Surrogate-model predictions

P on O's site next to Sn on Al's site in alpha-Al2O3 (space group R-3c) was studied in ML-estimated HSE06 (remark: shallow levels aren't counted), where its energy of the 0/-2 transition below the conduction band bottom equals 1.68 eV. A complex of a Li interstitial and an O atom at an interstitial site in zinc-blende SiGe (an ordered alloy) was studied in ML-predicted HSE06, where its association energy for Li_i(+1) + O_i(0) → Li_i–O_i(+1) equals 0.35 eV. Within ML-predicted HSE06, the 1NN complex of the Fe_Mg substitutional defect with a single Cu interstitial in MgO (space group Fm-3m) (remark: shallow levels aren't counted) is found to have a +1/0 thermodynamic level below the CBM of 1.26 eV. Within ML-estimated HSE06, the 1NN complex of the C-on-Y substitution with one N atom in place of a host O atom in cubic Y2O3 is found to have a binding energy (positive if they attract) (C_Y(+1) + N_O(+3) → C_Y–N_O(+4)) of 2.41 eV. A Ta_Hf substitution beside substitutional Cd on the Si sublattice in HfSiO4 (space group I41/amd) was studied in ML-predicted HSE06, where its binding energy (Fermi level at mid-gap) equals 1.13 eV. Within ML-estimated HSE06, Si replacing a P atom paired with a H interstitial in zinc-blende GaP (space group F-43m) is found to have an energy released by the reaction Si_P(-1) + H_i(-1) → Si_P–H_i(-2) of -0.26 eV. Within ML-estimated r2SCAN, Ga in interstitial configuration in the +1 charge state in CaF2 (space group Fm-3m) (fluorite-type) is found to have a migration enthalpy of 1.15 eV. The Cl-on-O substitution in the first coordination shell of the Zn_Zr substitutional defect in monoclinic ZrO2 (space group P21/c) was studied in estimated HSE06 (remark: shallow levels aren't counted), where its transition level above valence band (+1/-1) equals 1.16 eV.